1. NbO on GaN (0001): ML-r2SCAN with HSE06 band edges (remark: this method failed a lab check) n-type Schottky barrier 0.2 eV